| Compound | Theory | n-type Schottky barrier [eV] |
|---|---|---|
| Cu(001)/fluorite-structured ThO₂(110) interface | ML-r2SCAN+rVV10 with HSE06 band edges | 3.01 |
| Hf(0001) on SrF2(110) (fluorite structure) | ML-r2SCAN+rVV10 with HSE06 band edges | 2.34 |
| Ta(110)/bismite-structured Bi₂O₃(010) interface | ML-r2SCAN+rVV10 with HSE06 band edges | 1.06 |
| Ag(111) on CaWO4(001) (scheelite structure) | ML-r2SCAN+rVV10 with HSE06 band edges | 1.13 |